ML estimates for real and hypothetical materials (not first-principles results)

ML-r2SCAN run on Pt2Fe3As in P63/mmc finished: plasma frequency = 4.11 eV
ML-r2SCAN run on MgIr2B2 in I4/mmm finished: plasma frequency = 3.14 eV
ML-r2SCAN run on PdCu6Zn2 in C2/m finished: plasma frequency = 7.49 eV
ML-r2SCAN run on Nb6MnAs2 in P-62m finished: plasma frequency = 2.77 eV
ML-r2SCAN run on In4Ag19P3Au44 in P1 finished: plasma frequency = 4.25 eV
ML-r2SCAN run on CoRh4Au in Pmmm finished: plasma frequency = 5.10 eV
ML-r2SCAN run on Zr2VB6 in P6/mmm finished: plasma frequency = 4.25 eV
ML-r2SCAN run on Sc2IrCd in Pmmm finished: plasma frequency = 4.59 eV
ML-r2SCAN run on Ca2Ir3PdMg4 in P-4m2 finished: plasma frequency = 3.67 eV
ML-r2SCAN run on Zn2InGa2 in I4/mmm finished: plasma frequency = 8.26 eV
ML-r2SCAN run on CaCoCuGe2 in I-4m2 finished: plasma frequency = 3.37 eV
ML-r2SCAN+rVV10 run on Ba2CuAg in R3m finished: plasma frequency = 2.86 eV
ML-r2SCAN, from the Fermi surface run on Y2Er2Ti2B12C in P1 finished: mean plasma frequency = 3.16 eV
ML-r2SCAN run on Li2DyMg3In2SiAg in Pmmm finished: plasma energy in r2SCAN = 4.16 eV
ML-r2SCAN run on Nb4W2AuHg in Pmma finished: plasma frequency = 4.01 eV
ML-r2SCAN run on BaAu2AlGe in I4mm finished: plasma frequency = 4.91 eV